Task: estimate the ML-r²SCAN result for Mg₃Sc₁₂Al₄Bi intermetallic (space group Cmcm).
Answer: 550 nm reflectance 52.9 %

Task: estimate the ML-r²SCAN result for nickel silicide (NiSi₃) (space group P6₃/mcm).
Answer: 550 nm reflectance 58.4 %

Q: What does ML-r²SCAN give for VNiAuZn intermetallic (space group F-43m)?
A: The 550 nm reflectance is 53.8 %.

Q: What does ML-r²SCAN give for niobium ruthenium boride (Nb₅Ru₄B) (space group Pm)?
A: The 550 nm reflectance is 59.4 %.

Task: estimate the ML-r²SCAN result for scandium uranium tantalum nitride (Sc₂UTaN) (space group P4/mmm).
Answer: 550 nm reflectance 53.7 %

Q: What does ML-r²SCAN give for Sc₆Cu₅Ir intermetallic (space group Cmmm)?
A: The 550 nm reflectance is 38.1 %.

Q: What does ML-r²SCAN give for Ta4Ti3Mn2Ir9 (space group I4/mcm)?
A: The 550 nm reflectance is 53.6 %.

Q: What does ML-r²SCAN give for MnAu₄Ga₂ intermetallic (space group Cmmm)?
A: The 550 nm reflectance is 62.6 %.

Q: What does ML-r²SCAN give for Al14Co21Ag3Pt2 (space group P4/mmm)?
A: The 550 nm reflectance is 51.5 %.

Task: estimate the ML-r²SCAN result for La6Cr7Sb2N5 (space group P63mc).
Answer: 550 nm reflectance 42.8 %

Q: What does ML-r²SCAN give for La₂₇Zn₂In₅ intermetallic (space group C2/m)?
A: The 550 nm reflectance is 68.4 %.

Q: What does ML-r²SCAN give for Zn₂In₂Ni₁₂Au₃ intermetallic (space group I4/mmm)?
A: The 550 nm reflectance is 61.6 %.

Q: What does ML-r²SCAN give for barium titanium cobalt iodide (BaTiCo₃I₂) (space group Pmma)?
A: The 550 nm reflectance is 41.0 %.

Task: estimate the ML-r²SCAN result for Sc₃Au₄Ni intermetallic (space group P4/mmm).
Answer: 550 nm reflectance 46.4 %

Q: What does ML-r²SCAN give for Sr₂Mg₄Au₃In intermetallic (space group P-4m2)?
A: The 550 nm reflectance is 74.5 %.

Task: estimate the ML-r²SCAN result for Zr₂NiAu₃Zn₂ intermetallic (space group P3m1).
Answer: 550 nm reflectance 49.6 %